Calculated results with some random noise added

A sulfur–silicon defect pair (SO–SiGa) in monoclinic Ga2O3 was studied in approximate HSE06 hybrid DFT, where its binding energy Eb for (S_{O}–Si_{Ga})^• from S_{O}^× + Si_{Ga}^• (energy released on pairing) equals -0.79 eV. Within approximate HSE06 hybrid DFT, a tin–nitrogen defect pair (Sn_{Si}–N_{i}) in Si-I is found to have a binding energy Eb for neutral pair from neutral constituents (energy released on pairing) of 0.02 eV. A carbon–fluorine defect pair (C_{O}–F_{i}) in monoclinic HfO2 was studied in approximate HSE06 hybrid DFT (remark: C_O–F_i(+5) can rearrange into a lower defect; C_O–F_i(+5) may not be converged; C_O–F_i can rearrange into a lower defect; the host may rearrange around C_O(+6); C_O(+6) may not be converged; F_i can rearrange into a lower defect), where its binding energy Eb for (C_{O}–F_{i})^••••• from C_{O}^•••••• + F_{i}′ (energy released on pairing) equals 1.48 eV. Within approximate HSE06 hybrid DFT, Al on Si's site next to B on C's site in 4H-SiC [P63mc] is found to have a binding energy Eb for (Al_{Si}–B_{C})^•••• from Al_{Si}^× + B_{C}^• + 3 h⁺ (energy released on pairing) of 1.33 eV. Within approximate HSE06 hybrid DFT, a hafnium–vacancy defect pair (HfSi–VSi) in α-quartz SiO2 [P3221] (remark: Hf_Si–v_Si(-4) can rearrange into a lower defect; Hf_Si–v_Si(-4) has rearranged away from the named sites; Hf_Si–v_Si(-4) may not be converged; Hf_Si–v_Si can rearrange into a lower defect; v_Si(-4) may not be converged) is found to have a binding energy Eb for (Hf_{Si}–V_{Si})′′′′ from Hf_{Si}^× + V_{Si}′′′′ (energy released on pairing) of 1.66 eV. Within approximate HSE06 hybrid DFT, a lanthanum–yttrium defect pair (LaZr–YHf) in ordered Hf0.5Zr0.5O2 [Pc] (an ordered alloy) is found to have a binding energy Eb for neutral pair from neutral constituents (energy released on pairing) of 0.57 eV. A boron–silicon defect pair (BGa–SiAs) in cubic GaAs was studied in approximate HSE06 hybrid DFT (remark: B_Ga–Si_As(-1) can rearrange into a lower defect), where its binding energy Eb for (B_{Ga}–Si_{As})′ from B_{Ga}^× + Si_{As}′ (energy released on pairing) equals 0.16 eV. Within approximate HSE06 hybrid DFT, Mg on Ga's site next to a vacancy of N in wurtzite GaN [P63mc] is found to have a binding energy Eb for Fermi level at the valence band maximum (energy released on pairing) of 1.05 eV.